* Pd4CuTe (palladium copper telluride) [#12]: ML-DFT-r2SCAN ε″ (interband, 0.5 eV) 72
* Ba4Rh7Sb6 (barium rhodium antimonide) [#229]: ML-DFT-r2SCAN ε″ (interband, 0.5 eV) 50